Surrogate-model predictions

| crystal | case | method | neutral binding energy [eV] |
|---|---|---|---|
| monoclinic HfO2 | complex of Ti on the Hf sublattice and one B atom in place of a host Hf atom at nearest-neighbour separation | surrogate HSE06 | 0.32 |